Surrogate-model predictions

We ran estimated HSE06 on the Fe_Al-O_N pair in wurtzite AlN in P63mc and found that its fixed-charge binding energy for Fe_Al(-1) + O_N(-1) → Fe_Al–O_N(-2) is 0.65 eV.

When a complex of substitutional N on the O sublattice and substitutional W on the Al sublattice in rhombohedral LaAlO3 is calculated with ML-estimated HSE06, the pair binding energy at total charge -1 is 0.33 eV.

We ran ML-r2SCAN on Pd_int in the +4 charge state in TiO2 (anatase) and found that its activation energy for migration is 1.61 eV.

We ran ML-HSE06 on Ga on the O sublattice and a single F interstitial on neighbouring sites in argutite (GeO2) and found that its neutral-state association energy is 2.69 eV.

When Be on Hf's site next to S on O's site in ferroelectric orthorhombic HfO2 is calculated with surrogate HSE06 (remark: shallow levels aren't counted), the transition level above valence band (+4/+2) is 1.83 eV.

We ran ML-predicted HSE06 on the Cd_Ga-Se_As pair in zinc-blende GaAs and found that its binding energy (positive if they attract) (Cd_Ga(-1) + Se_As(+1) → Cd_Ga–Se_As(0)) is 0.56 eV.

We ran ML-HSE06 on Be on the Si sublattice with a single Co atom replacing Si as its nearest neighbour in 4H-SiC (remark: shallow levels aren't counted) and found that its position of the -2/-3 level above the VBM is 2.28 eV.

We ran estimated HSE06 on the Fe interstitial adjacent to substitutional Sn on the Ga site in wurtzite GaN (remark: shallow levels aren't counted) and found that its location of ε(+2/+1) above the valence band edge is 2.04 eV.

We ran ML-estimated HSE06 on the In_Al-La_Al complex in alpha-Al2O3 (remark: shallow levels aren't counted) and found that its 0/-2 thermodynamic level (from VBM) is 7.54 eV.

When a complex of C substituting for Ce and Mo in place of one Ce atom in ceria (CeO2) in Fm-3m is calculated with ML-HSE06, the defect-pair binding energy for C_Ce(-2) + Mo_Ce(+1) → C_Ce–Mo_Ce(-1) is 1.08 eV.

When the nearest-neighbour pair of N on the O sublattice and a vacancy on the Be sublattice in wurtzite BeO is calculated with estimated HSE06, the pair binding energy at total charge +1 is 3.9 eV.

We ran surrogate r2SCAN on interstitial Ta with charge +2 in AlAs (zinc-blende) and found that its migration barrier is 2.02 eV.

When the Fe_Sn-Ti_Sn complex in rutile SnO2 is calculated with surrogate HSE06 (remark: shallow levels aren't counted), the +1/0 thermodynamic level below the CBM is 1.83 eV.

When interstitial vanadium diffusion in zinc-blende indium monophosphide (net charge 0) is calculated with ML-HSE06 hybrid DFT, the migration barrier is 1.06 eV.

When a complex of an As_Si substitution and a Na atom at an interstitial site in diamond cubic Si is calculated with ML-HSE06, the association energy for As_Si(+1) + Na_i(+1) + 2 e⁻ → As_Si–Na_i(0) is 0.09 eV.

We ran surrogate HSE06 on the O_C substitutional defect and Li at an interstitial site side by side in diamond and found that its binding energy (positive if they attract) (between neutral defects) is 4.55 eV.